Bi1 Rh1 Ru6 Se17 in P4/m was studied in ML-DFT (r2SCAN), where its Debye temperature from the mean lattice vibrational frequency equals 343 K.
Bi1 Ca4 Mg3 in P4/mmm was studied in ML-DFT (r2SCAN), where its maximum ρλ over the transport axes equals 31.9 ×10⁻¹⁶ Ω m².
Ga3RhO6 in R-3 was studied in ML-DFT (r2SCAN), where its hole density-of-states effective mass equals 12.4 m₀.
Ba2 O1 Ta4 in Fd-3m was studied in ML-DFT (r2SCAN), where its density equals 10.2 g/cm^3.